Surrogate-model predictions

Task: estimate the ML-predicted HSE06 result for Lu on Hf's site next to interstitial O in monoclinic HfO2 (remark: shallow levels aren't counted).
Answer: 0/-1 transition level relative to the CBM (downward) 4.47 eV

Q: What does ML-predicted HSE06 give for Si on O's site next to Y on Al's site in α-Al2O3 (remark: shallow levels aren't counted)?
A: The thermodynamic +6/+4 level above the valence band is 1.47 eV.

Task: estimate the ML-predicted HSE06 result for Sc substituting for Si next to a Cu atom at an interstitial site in 4H-SiC.
Answer: neutral complex dissociation energy 3.3 eV